## ZrSnSe<sub>3</sub> (P2<sub>1</sub>3), missing Sn atom, in the growth limit that most favours this defect
ML-r²SCAN+rVV10 with HSE06 band edges results
remark: further charges may be stable
formation energy for E<sub>F</sub> in the middle of the band gap: 0.36 eV

## ordered Mg<sub>0.5</sub>Hg<sub>0.25</sub>Zn<sub>0.25</sub>Se (I-42m), F atom occupying a Se lattice site, in the growth limit that most favours this defect
ML-r²SCAN+rVV10 with HSE06 band edges results
remark: further charges may be stable
formation energy for E<sub>F</sub> in the middle of the band gap: 1.37 eV